# A fitted model's guesses (not first-principles results)

- amorphous SiO2/HfO2 with an oxide layer of 75% Zr and 25% Pr: ML-r2SCAN (remark: a learned potential made the glass; this method failed a lab check; the HfO2 is largely crystalline) threshold shift -0.240 V
- a-SiO2/a-HfO2 (oxide layer: 50% Ga + 50% Sn): ML-r2SCAN (remark: a learned potential made the glass; this method failed a lab check; the HfO2 is largely crystalline) threshold shift 0.045 V
- a-SiO2/a-HfO2 (oxide layer: 75% Li + 25% Sr): ML-r2SCAN (remark: a learned potential made the glass; this method failed a lab check; the HfO2 is largely crystalline) threshold shift -0.965 V
- amorphous SiO2/HfO2 with an oxide layer of Ce, at 3.6×10¹⁴ cations/cm²: ML-r2SCAN (remark: a learned potential made the glass; this method failed a lab check; the HfO2 is largely crystalline) threshold shift -0.486 V
- a-SiO2/a-HfO2 (oxide layer: 75% B + 25% Hg): ML-r2SCAN (remark: a learned potential made the glass; this method failed a lab check; the HfO2 is largely crystalline) threshold shift -0.569 V
- amorphous SiO2/HfO2 with an oxide layer of Rb, at 10.9×10¹⁴ cations/cm²: ML-r2SCAN (remark: a learned potential made the glass; this method failed a lab check; the HfO2 is largely crystalline) threshold shift -2.192 V
- a-SiO2/a-HfO2 (oxide layer: 75% Te + 25% U): ML-r2SCAN (remark: a learned potential made the glass; this method failed a lab check; the HfO2 is largely crystalline) threshold shift -0.729 V
- a-SiO2/a-HfO2 (oxide layer: 75% Rb + 25% Dy): ML-r2SCAN (remark: a learned potential made the glass; this method failed a lab check; the HfO2 is largely crystalline) threshold shift -1.717 V
- a-SiO2/a-HfO2 (oxide layer: 75% Ti + 25% Al): ML-r2SCAN (remark: a learned potential made the glass; this method failed a lab check; the HfO2 is largely crystalline) threshold shift 0.006 V
- amorphous SiO2/HfO2 with an oxide layer of 50% P and 50% Ho: ML-r2SCAN (remark: a learned potential made the glass; this method failed a lab check; the HfO2 is largely crystalline) threshold shift -0.311 V
- amorphous SiO2/HfO2 with an oxide layer of 75% Ce and 25% Sc: ML-r2SCAN (remark: a learned potential made the glass; this method failed a lab check; the HfO2 is largely crystalline) threshold shift -0.438 V
- a-SiO2/a-HfO2 (oxide layer: 75% La + 25% Rb): ML-r2SCAN (remark: a learned potential made the glass; this method failed a lab check; the HfO2 is largely crystalline) threshold shift -1.021 V
- amorphous SiO2/HfO2 with an oxide layer of V, at 3.6×10¹⁴ cations/cm²: ML-r2SCAN (remark: a learned potential made the glass; this method failed a lab check; the HfO2 is largely crystalline) threshold shift -0.233 V
- a-SiO2/a-HfO2 (oxide layer: 50% Ce + 50% U): ML-r2SCAN (remark: a learned potential made the glass; this method failed a lab check; the HfO2 is largely crystalline) threshold shift -0.389 V
- a-SiO2/a-HfO2 (oxide layer: 50% La + 50% Ra): ML-r2SCAN (remark: a learned potential made the glass; this method failed a lab check; the HfO2 is largely crystalline) threshold shift -0.917 V